Learned estimates of DFT results for real and hypothetical materials (not first-principles results)

Calculations on K2Rh2SnO6 in No. 12 with ML-r²SCAN + SOC yield a spin-orbit-induced spin splitting in the conduction band of 0.0 meV. With ML-r²SCAN + SOC, we obtain for AgDyO2 in No. 194 a spin-orbit-induced spin splitting in the conduction band of 0.0 meV. With ML-r²SCAN + SOC, we obtain for CsBiCdBr6 in P312 a spin-orbit-induced spin splitting in the conduction band of 128.4 meV. With ML-r²SCAN + SOC, we obtain for B15H8N2OS in P21 a spin-orbit-induced spin splitting in the conduction band of 0.0 meV. Calculations on BaAsF7 in No. 11 with ML-r²SCAN + SOC yield a spin-orbit-induced spin splitting in the conduction band of 0.0 meV. Calculations on BaCaDy4O8 in C2/m with ML-r²SCAN + SOC yield a spin-orbit-induced spin splitting in the conduction band of 0.0 meV. With ML-r²SCAN + SOC, we obtain for NiTc2O8 in No. 164 a spin-orbit-induced spin splitting in the conduction band of 0.0 meV. Calculations on KBa2ReN4 in No. 4 with ML-r²SCAN + SOC yield a spin-orbit-induced spin splitting in the conduction band of 0.3 meV.